Within ML-r²SCAN, GaGeCN [P3m1] is found to have an electron band mass of 0.181 mₑ.
rhombohedral NaTlO2(10-14) on top of cubic Si(111), fit 2 was studied in ML-r2SCAN+rVV10 (remark: this method failed a lab check), where its work per unit area to separate the interface into two free surfaces equals 2.99 J m⁻².
Pb(001) on BeO(10−10) (wurtzite structure) was studied in ML-r2SCAN+rVV10 with HSE06 band edges, where its n-type barrier height equals 5.03 eV.
Within ML-r2SCAN+D3, Sb12Se71Si17 glass (remark: a learned potential made the glass) is found to have an energy of formation (E_form) of -0.25 eV atom⁻¹.
A neutral Be vacancy in Be8Zn21Cd3Te32 [P-43m] (Be-rich) was studied in ML-r2SCAN+rVV10, where its formation enthalpy equals 1.85 eV.
Rb3Ce(PaO4)2 [P-3m1] was studied in ML-r2SCAN+U, where its E_form equals -3.26 eV atom⁻¹.
trigonal BaBi2O6 [P-31m, #162] was studied in ML-r2SCAN+rVV10, where its E_form equals -1.56 eV atom⁻¹.
Within ML-r2SCAN+rVV10, C9H12O8Zn [P-1] is found to have a bulk modulus B of 24.6 GPa.
Interstitial H in ZnAu2F8 [P21/c] (in the growth that favours it most) was studied in ML-r2SCAN with HSE06 band edges (remark: further charges may be stable), where its formation energy with the Fermi level at midgap equals 0.74 eV.
SiO2/HfO2 (amorphous, oxide dipole layer with Po/Ta = 75/25) was studied in ML-r²SCAN (remark: a learned potential made the glass; this method failed a lab check; the HfO2 is largely crystalline), where its V_th shift equals -0.865 V.
Within ML-r²SCAN, Sr3ScNb2O9 [P-3m1] is found to have a bulk modulus B of 173 GPa.
a monoclinic La4PdO7(100) slab [C2/m, #12] (from the bulk band edges) was studied in ML-HSE06, where its IP equals 5.06 eV.
Within ML-r²SCAN, monoclinic Na4Sr2MgTi2N6 [C2/m, #12] (temperature: 300) is found to have an isotope-pure κ_ph at T = 300 K, averaged over directions (BTE, r2SCAN) of 3.8 W m⁻¹ K⁻¹.
ErSi on O-terminated diamond(001) was studied in ML-r2SCAN with HSE06 band edges (remark: this method failed a lab check; 4f levels left out), where its n-type barrier height equals 3.50 eV.
triclinic Mg15GaSi15BAs24P8 [P1, #1] was studied in ML-r2SCANh, where its predicted E_gap equals 2.05 eV.
tetragonal Hf(CN2)F2 [P4/mmm, #123] was studied in ML-r2SCANh (remark: without LO-TO splitting), where its highest phonon wavenumber at q = 0 (without LO–TO splitting) equals 2157 1/cm.
Within ML-r2SCAN+rVV10 with HSE06 band edges, a cubic C(111)/PbFCl-type NdSF(001) stack (remark: 4f levels left out) is found to have a VBO (C relative to NdSF) of 0.78 eV.
tetragonal Hf2Zn7W11O42 [I-4m2, #119] was studied in ML-r2SCAN+U, where its E_form equals -2.22 eV atom⁻¹.
glassy Al44Ni44Si12 was studied in ML-r²SCAN (remark: a learned potential made the glass), where its mass density equals 5.43 g/cm^3.
Within ML-r2SCAN+U, monoclinic Li5Fe3F14 [P2_1/c, #14] is found to have an E_form of -2.87 eV atom⁻¹.
Within ML-r2SCAN+rVV10, Rb2NaNbS4 [Fddd] (at 300 K) is found to have a lattice thermal conductivity without isotope scattering of 0.46 W m⁻¹ K⁻¹.
Within ML-r2SCAN+rVV10, amorphous H46Si48B6 at 1.973 g/cm³ (remark: a learned potential made the glass) is found to have a Young modulus of 67 GPa.
a rhombohedral LaReN3(10-11) slab [R-3c, #167] was studied in ML-r²SCAN, where its E_vac − E_F equals 3.23 eV.
monoclinic Gd3SmCr4O12 [Pm, #6] was studied in ML-r2SCAN+U, where its modulus of rigidity (G) equals 103 GPa.
Within ML-r²SCAN, rhombohedral MgSn(BO3)2 [R-3, #148] (at 300 K) is found to have a lattice thermal conductivity without isotope scattering of 16.4 W m⁻¹ K⁻¹.
A Cs-for-Ba substitution (Cs_Ba) in trigonal BaCu2GeS4 [P3_221, #154] was studied in ML-r2SCAN with HSE06 band edges (remark: further charges may be stable), where its transition level ε(0/1−) measured from the VBM equals 0.17 eV.
hexagonal AlN(0001)B on top of hexagonal MoS2(0001), fit 2 was studied in ML-r2SCAN+rVV10 (remark: this method failed a lab check), where its work per unit area to separate the interface into two free surfaces equals 0.68 J m⁻².
An interstitial P atom (P_i) in cubic barium oxide [Fm-3m, #225] was studied in an ML model of the study of a defect (r2SCAN, against HSE06's band edges) (remark: further charges may be stable), where its defect formation enthalpy at mid-gap E_F under the growth conditions most favourable to the defect equals 0.80 eV.
an orthorhombic YCu(100) slab [Cmcm, #63] was studied in ML-r²SCAN, where its E_vac − E_F equals 3.00 eV.
Within ML-r2SCAN and HSE06, Tm2Sn(SO4)2(IrO3)2 [P-1] is found to have an ε(0) of 10.9.
Within ML-r2SCAN with HSE06 band edges, Mg2Au on top of Ga2AsSb(001) (remark: this method failed a lab check) is found to have an n-type barrier height of 0.03 eV.
Within ML-r2SCAN+rVV10, La0.66Si0.27Ta0.07O1.705 glass (remark: a learned potential made the glass) is found to have a formation energy relative to the pure elements of -3.54 eV atom⁻¹.